crystal; space group; functional; result
ZnMn3C4O12; R32; ML-r2SCAN+U; valence-band hole effective mass 6.8 m0
KMgSbS3; P21/m; ML-r2SCAN+rVV10; valence-band hole effective mass 1.28 m0
Bi3SbS6; Pmc21; ML-r2SCAN+rVV10; valence-band hole effective mass 1.58 m0
TiY2S4; C2/m; ML-DFT (r2SCAN); valence-band hole effective mass 2.03 m0
ZnP2O4; Cm; ML-r2SCAN+U; valence-band hole effective mass 1.63 m0
V3Sb(AsO4)6; P1; ML-DFT (r2SCAN); valence-band hole effective mass 23.3 m0
Ba6(BAs4O16)(AsO4); P-1; ML-DFT (r2SCAN); valence-band hole effective mass 23.5 m0
Zn(H2PO2)2; Pmma; ML-r2SCAN+rVV10, averaged at 300 K; ⟨mh*⟩ 2.25 m0
InI2Cl; C2; ML-r2SCAN+rVV10; valence-band hole effective mass 1.40 m0
Zn2PrCeAs2O2; P4mm; ML-DFT (r2SCAN); valence-band hole effective mass 12.6 m0
Ca3Ba2Sb4; P21/c; ML-r2SCAN+rVV10; valence-band hole effective mass 0.70 m0
PbCaGeCl6; P42nm; ML-r2SCAN+rVV10; valence-band hole effective mass 0.89 m0
Al3K4Si3O12F; P-43n; ML-DFT (r2SCAN); valence-band hole effective mass 13.6 m0
ClF7; P-6c2; ML-r2SCAN+rVV10; valence-band hole effective mass 14.7 m0
In2SbTe2; Cm; ML-r2SCAN+rVV10; valence-band hole effective mass 0.52 m0
BiSbSe2S; C2/m; ML-r2SCAN+rVV10; valence-band hole effective mass 0.67 m0
InYCaSrTe4; P2/m; ML-DFT (r2SCAN); valence-band hole effective mass 0.38 m0
K2Ag2SnTe4; Fmm2; ML-r2SCAN+rVV10; valence-band hole effective mass 0.58 m0
BaPt2O5; C2/c; ML-DFT (r2SCAN); valence-band hole effective mass 2.17 m0
GeAg2S2; Fddd; ML-DFT (r2SCAN); valence-band hole effective mass 0.59 m0
Rb5Cs15I4Br4Cl12; P-1; ML-r2SCAN+rVV10; valence-band hole effective mass 7.9 m0
MgGeN2; I-42d; ML-DFT (r2SCAN); valence-band hole effective mass 1.22 m0
BiLuCl6; C2; ML-r2SCAN+rVV10; valence-band hole effective mass 2.85 m0
In2Na2S3; C2/m; ML-r2SCAN+rVV10; valence-band hole effective mass 0.89 m0
Cs2NaYF6; Fm-3m; ML-DFT (r2SCAN); valence-band hole effective mass 9.1 m0
Rb4Ge2Sb2OS7I2; P1; ML-r2SCAN+rVV10; valence-band hole effective mass 3.7 m0
CrIn2ZnF6; I4/mmm; ML-r2SCAN+U; valence-band hole effective mass 6.6 m0
RuCu2F8; P21/c; ML-DFT (r2SCAN); valence-band hole effective mass 13.2 m0
C6H22CuS4O8; P-1; ML-r2SCAN+rVV10; valence-band hole effective mass 17.6 m0
SbSiSe; Pnna; ML-r2SCAN+rVV10; valence-band hole effective mass 1.17 m0
ZnK3PSO4; Imm2; ML-DFT (r2SCAN); valence-band hole effective mass 3.6 m0
Al2Ge5O13; P-1; ML-r2SCAN+rVV10; valence-band hole effective mass 2.13 m0